At the ML-DFT (r2SCAN) level, AgZnPS₄ (Cmm2) (remark: without LO-TO splitting) shows a highest phonon wavenumber at q = 0 (without LO–TO splitting) of 544 cm^-1.